Sm(0001) [P6₃/mmc] contact on InGaSb₂(100) [P-4m2] [zincblende (110)] by ML-r2SCAN+rVV10 with HSE06 band edges (remark: this method failed a lab check; 4f levels left out) -> ΦBn -0.1 eV